Machine-learning estimates, not calculations

Q: What does surrogate HSE06 give for an extra Ni atom between lattice sites in the first coordination shell of S on the O sublattice in corundum (Al2O3)?
A: The equilibrium binding energy at mid-gap is 0.45 eV.

Task: estimate the estimated r2SCAN result for vacancy-mediated Bi diffusion in SiC (P63mc) (4H, on C's site, paired with a vacancy of C, charge +2).
Answer: migration barrier 6.28 eV

Q: What does ML-estimated HSE06 give for the Y_C-Cl_i complex in cubic diamond (C) (remark: shallow levels aren't counted)?
A: The ε(0/-1) − E_V is 4.25 eV.

Q: What does estimated r2SCAN give for the +2 state of Ni(Zr) diffusing via V(Zr) in ZrO2 (P21/c) (monoclinic)?
A: The migration energy is 2.95 eV.

Task: estimate the ML-predicted HSE06 result for Ag on Si's site next to C on O's site in zircon-type HfSiO4.
Answer: defect-pair binding energy for Ag_Si(-2) + C_O(+1) → Ag_Si–C_O(-1) 4.52 eV

Task: estimate the surrogate HSE06 result for Sn at a site normally held by Hf next to one N atom in place of a host O atom in HfO2 (Pca21) (remark: shallow levels aren't counted).
Answer: +1/-1 charge-state transition energy above the VBM 1.9 eV

Task: estimate the estimated HSE06 result for C at a site normally held by O directly beside an interstitial Co atom in anatase (TiO2).
Answer: energy lowering upon pairing, C_O(-2) + Co_i(+1) → C_O–Co_i(-1) 0.62 eV

Q: What does ML-estimated HSE06 give for a Hf_Ge substitution next to S on the O site in quartz-type GeO2?
A: The binding energy when E_F lies at the conduction band's bottom is -0.24 eV.

Q: What does ML-predicted HSE06 give for substitutional Ti on the Hf sublattice next to interstitial Co in Hf0.5Zr0.5O2 in hafnia's polar orthorhombic form, with Hf and Zr in alternate (001) planes (remark: shallow levels aren't counted)?
A: The 0/-1 ionization level above the VBM is 4.32 eV.

Task: estimate the ML-predicted HSE06 result for a complex of a single Mg atom replacing Si and a single S atom replacing Si at nearest-neighbour separation in diamond cubic Si.
Answer: neutral complex dissociation energy 3.24 eV

Q: What does ML-predicted HSE06 give for Mo occupying one Ga site immediately neighbouring substitutional B on the Ga site in wurtzite GaN?
A: The energy lowering upon pairing, B_Ga(0) + Mo_Ga(0) → B_Ga–Mo_Ga(0) is 0.26 eV.

Task: estimate the ML-HSE06 result for the nearest-neighbour pair of Cr at an interstitial site and Cl substituting for O in rutile SnO2 (remark: shallow levels aren't counted).
Answer: E_C − ε(+4/+3) 1.77 eV

Task: estimate the ML-HSE06 result for a W_Ga substitution beside Ga replacing an As atom in zinc-blende GaAs (F-43m).
Answer: reaction energy gain for Ga_As(-1) + W_Ga(+2) → Ga_As–W_Ga(+1) 2.17 eV

Q: What does ML-estimated HSE06 give for gold migration by the interstitial mechanism in Ga2O3 (C2/m) (β-phase, charge +3)?
A: The migration barrier is 1.15 eV.

Task: estimate the ML-estimated r2SCAN result for Mn atom at an interstitial site in the +3 charge state in ZnO (P63mc) (wurtzite).
Answer: migration barrier 0.86 eV

Q: What does ML-HSE06 give for a complex of Mg at a Zn site and interstitial Mn in zinc-blende ZnTe?
A: The binding energy (positive if they attract) (Mg_Zn(0) + Mn_i(0) → Mg_Zn–Mn_i(0)) is 0.16 eV.

Task: estimate the ML-HSE06 result for the nearest-neighbour pair of one Cl atom in place of a host O atom and the O vacancy in cubic Sc2O3 (remark: shallow levels aren't counted).
Answer: position of the +1/0 level above the VBM 5.05 eV

Task: estimate the ML-predicted r2SCAN result for mobile interstitial C, q = 0 in orthorhombic Si2N2O.
Answer: migration barrier 2 eV

Q: What does ML-HSE06 give for the nearest-neighbour pair of the B monovacancy and Ga substituting for B in zinc-blende BAs?
A: The binding energy (positive if they attract) (Ga_B(0) + v_B(0) + h⁺ → Ga_B–v_B(+1)) is 0.48 eV.

Q: What does estimated HSE06 give for substitutional Sb on the Si site paired with a single Y atom replacing Si at nearest-neighbour distance in α-quartz SiO2?
A: The complex binding energy for total charge +1 is 0.56 eV.

Task: estimate the ML-estimated HSE06 result for Re substituting for W next to Ta substituting for W in 2H-WSe2.
Answer: binding energy with pair and constituents neutral 1.46 eV

Q: What does surrogate r2SCAN give for N on Ni moving with a neighbouring V_Ni in NiSi2 (Fm-3m) (fluorite-type)?
A: The rate-limiting migration barrier is 2.86 eV.

Task: estimate the surrogate HSE06 result for a nearest-neighbor pair of Zn replacing a Ge atom and In replacing a Ge atom in alpha-Ge.
Answer: stabilization energy of the pair in In_Ge(-1) + Zn_Ge(-2) → In_Ge–Zn_Ge(-3) -0.88 eV

Q: What does ML-HSE06 give for F replacing a Si atom next to a Li_i interstitial in zinc-blende SiGe (an ordered alloy)?
A: The binding energy for F_Si(0) + Li_i(+1) → F_Si–Li_i(+1) is 0.81 eV.